Task: estimate the ML-HSE06 hybrid DFT result for TiSn3O8 (Cmmm).
Answer: estimated band gap 3.75 eV

Task: estimate the ML-r2SCAN meta-GGA result for amorphous Si51Sc32La17 oxynitride with 18% N (remark: a learned potential made the glass).
Answer: formation energy -2.96 eV/atom

Task: estimate the ML-r2SCAN meta-GGA result for Mo2Pd9Rh (P4/mmm).
Answer: plasma frequency 3.21 eV

Task: estimate the ML-r2SCAN+rVV10 with HSE06 band edges result for a Fm-3m Pt(111) contact to Fd-3m La2Hf2O7(110) (remark: this method failed a lab check).
Answer: electron barrier 3.14 eV

Task: estimate the ML-r2SCAN+rVV10 result for Tl2UO2Cl4·2H2O (P-1).
Answer: formation energy -1.63 eV per atom

Q: What does ML-r2SCAN with HSE06 band edges give for an AuIn2/Si(100) stack (remark: this method failed a lab check)?
A: The electron barrier is 0.67 eV.

Task: estimate the ML-r2SCAN meta-GGA result for a PtTe/CdTe(001) stack.
Answer: interface energy 0.59 J/m²

Q: What does ML-r2SCAN meta-GGA give for the Sr impurity in Mo at T = 900 K?
A: The free energy of segregation to grain boundaries is -2.20 eV.

Task: estimate the ML-r2SCAN meta-GGA result for a dilute Ir impurity in fcc platinum.
Answer: heat of solution from its element 0.07 eV

Q: What does ML-r2SCAN+rVV10 give for amorphous Si60Co22Y18 oxynitride with 48% N (remark: a learned potential made the glass)?
A: The density is 3.78 g/cm³.

Q: What does ML-r2SCAN+rVV10 with HSE06 band edges give for P63/mmc Os(10-10) on Pnma LaScO3(100) (remark: this method failed a lab check)?
A: The electron barrier is 2.50 eV.

Task: estimate the ML-HSE06 + spin-orbit coupling result for a Ga0.625In0.375As/Zn0.25Cd0.1875Mg0.5625Se heterostructure, coherently strained to (110)-oriented InP (remark: this method failed a lab check).
Answer: electron barrier from the first layer into the second 0.69 eV

Task: estimate the ML-r2SCAN meta-GGA result for Tl2MnCr2Se6(1 0 0) (C2/m).
Answer: work function 4.57 eV

Q: What does ML-r2SCAN and r2SCAN+rVV10 give for zirconium tungstate (ZrW2O8) (P-3m1)?
A: The static dielectric constant is 10.3.

Q: What does ML-r2SCAN+rVV10 give for Al4Si3GeS7O3(0 0 1) (P1)?
A: The surface energy is 0.56 J/m².

Q: What does ML-r2SCAN meta-GGA give for SmVO4 (I41/a)?
A: The electronic permittivity by r2SCAN is 4.60.

Q: What does ML-r2SCAN meta-GGA give for a-SiO2/a-HfO2 (oxide layer: 75% Te + 25% Be) (remark: a learned potential made the glass; this method failed a lab check; the HfO2 is largely crystalline)?
A: The threshold shift is -0.705 V.

Q: What does ML-r2SCAN meta-GGA give for Ga6ThTe8(10-12) (P63/mmc)?
A: The ionization energy is 4.95 eV.

Q: What does ML-r2SCAN+D3 give for a-Al20As7Sb10Te23Se40 (remark: a learned potential made the glass)?
A: The estimated gap without tail states is 1.48 eV.

Q: What does ML-r2SCAN meta-GGA give for Lu3MgCo2 (P4/mmm)?
A: The estimated band gap is 0.00 eV.

Task: estimate the ML-r2SCAN+rVV10 result for NdAlBi2 (P6/mmm) (remark: 4f levels left out).
Answer: estimated band gap 0.00 eV

Q: What does ML-r2SCAN+rVV10 give for LiI·H2O (Pmma)?
A: The electron effective mass is 0.36 electron masses.

Task: estimate the ML-r2SCAN+rVV10 result for a film of CoAl(110) on Li2SiO3(100) (remark: this method failed a lab check).
Answer: work of separation 0.46 J/m²

Task: estimate the ML-r2SCAN meta-GGA result for amorphous Al2O3 with a LaC overlayer (remark: a learned potential made the glass; this method failed a lab check).
Answer: effective work function 3.35 eV